Estimates from a network trained on simulations for materials that may not exist (not calculations)

CO₃Zn (R-3c), fluorine-for-oxygen substitution (F_O), in the growth that favours it most / ML-r²SCAN with HSE06 band edges (remark: further charges may be stable) / formation energy with Fermi level at valence band top (charge 0) 3.03 eV
Ca₁₁GeLa₂P₈ (Pmmm), magnesium-for-calcium substitution (Mg_Ca), in the growth that favours it most / ML-r²SCAN+rVV10 with HSE06 band edges (remark: further charges may be stable) / formation energy with Fermi level at valence band top (charge 0) 0.39 eV
cooperite (PtS), interstitial hydrogen (Hᵢ), in the growth that favours it most / ML-r²SCAN with HSE06 band edges (remark: further charges may be stable) / formation energy with Fermi level at valence band top (charge 0) 1.70 eV
Mg₆O₈Ti (Fm-3m), palladium-for-titanium substitution (Pd_Ti), in the growth that favours it most / ML-r²SCAN with HSE06 band edges (remark: further charges may be stable) / formation energy with Fermi level at valence band top (charge 0) 0.54 eV
Dy2ZnS4 (Pnma), Zr on Dy's site, in the growth that favours it most / ML-r²SCAN with HSE06 band edges (remark: further charges may be stable) / formation energy with Fermi level at valence band top (charge 0) 0.62 eV
HfS₂ (P-3m1), nitrogen-for-sulfur substitution (N_S), in the growth that favours it most / ML-r²SCAN+rVV10 with HSE06 band edges (remark: further charges may be stable) / formation energy with Fermi level at valence band top (charge 0) 1.88 eV
BaCaO₂ (Pnma), holmium-for-calcium substitution (Ho_Ca), in the growth that favours it most / ML-r²SCAN with HSE06 band edges (remark: further charges may be stable) / formation energy with Fermi level at valence band top (charge 0) 0.75 eV
Al₂SiTe (I-42d), tellurium-on-aluminum antisite defect (Te_Al), in the growth that favours it most / ML-r²SCAN+rVV10 with HSE06 band edges (remark: further charges may be stable) / formation energy with Fermi level at valence band top (charge 0) 2.45 eV
RuGe (P213), Sb on Ge's site, in the growth that favours it most / ML-r²SCAN with HSE06 band edges (remark: further charges may be stable) / formation energy with Fermi level at valence band top (charge 0) 1.16 eV
P₄Se₉ (Pca2₁), fluorine-for-selenium substitution (F_Se), in the growth that favours it most / ML-r²SCAN+rVV10 with HSE06 band edges (remark: further charges may be stable) / formation energy with Fermi level at valence band top (charge 0) 1.25 eV
CaAl2Te4 (P4/nbm), Al on Ca's site, in the growth that favours it most / ML-r²SCAN+rVV10 with HSE06 band edges (remark: further charges may be stable) / formation energy with Fermi level at valence band top (charge 0) 1.78 eV
Cu₂GeMgTe₄ (I-42m), nitrogen-for-tellurium substitution (N_Te), in the growth that favours it most / ML-r²SCAN+rVV10 with HSE06 band edges (remark: further charges may be stable) / formation energy with Fermi level at valence band top (charge 0) 2.85 eV
As₂BaMg₂ (P-3m1), carbon-for-arsenic substitution (C_As), in the growth that favours it most / ML-r²SCAN+rVV10 with HSE06 band edges (remark: further charges may be stable) / formation energy with Fermi level at valence band top (charge 0) 2.68 eV
C₃GeO₈ (P-43m), carbon self-interstitial (Cᵢ), in the growth that favours it most / ML-r²SCAN with HSE06 band edges (remark: further charges may be stable) / formation energy with Fermi level at valence band top (charge 0) 4.78 eV
P₂S₇ (P2₁/c), chlorine-for-sulfur substitution (Cl_S), in the growth that favours it most / ML-r²SCAN+rVV10 with HSE06 band edges (remark: further charges may be stable) / formation energy with Fermi level at valence band top (charge 0) 1.37 eV
Ge₂Zn (P4₃2₁2), rhodium-for-germanium substitution (Rh_Ge), in the growth that favours it most / ML-r²SCAN with HSE06 band edges (remark: further charges may be stable) / formation energy with Fermi level at valence band top (charge 0) 2.14 eV
AuS₂Sc (C2/c), strontium-for-gold substitution (Sr_Au), in the growth that favours it most / ML-r²SCAN+rVV10 with HSE06 band edges (remark: further charges may be stable) / formation energy with Fermi level at valence band top (charge 0) 2.58 eV
GaF3 (P4/nmm), interstitial Ga, in the growth that favours it most / ML-r²SCAN with HSE06 band edges (remark: further charges may be stable) / formation energy with Fermi level at valence band top (charge 0) 3.83 eV
Sr3GeO5 (P21), Sn on O's site, in the growth that favours it most / ML-r²SCAN with HSE06 band edges (remark: further charges may be stable) / formation energy with Fermi level at valence band top (charge 0) 3.86 eV
Ce₂N₄SrZn (Cmcm), nitrogen vacancy (V_N), in the growth that favours it most / ML-r²SCAN with HSE06 band edges (remark: further charges may be stable) / formation energy with Fermi level at valence band top (charge 0) 1.23 eV
PbPuO4 (Pbcm), Pb on Pu's site, in the growth that favours it most / ML-r²SCAN with HSE06 band edges (remark: further charges may be stable) / formation energy with Fermi level at valence band top (charge 0) 2.18 eV
AlCuGa₂S₂ (I-4m2), silicon-for-gallium substitution (Si_Ga), in the growth that favours it most / ML-r²SCAN with HSE06 band edges (remark: further charges may be stable) / formation energy with Fermi level at valence band top (charge 0) 1.37 eV
Be₃SSe₂ (Cc), zinc-for-beryllium substitution (Zn_Be), in the growth that favours it most / ML-r²SCAN+rVV10 with HSE06 band edges (remark: further charges may be stable) / formation energy with Fermi level at valence band top (charge 0) 0.32 eV
Si (Fd-3m), interstitial H, in the growth that favours it most / ML-r²SCAN with HSE06 band edges (remark: further charges may be stable) / formation energy with Fermi level at valence band top (charge 0) 2.48 eV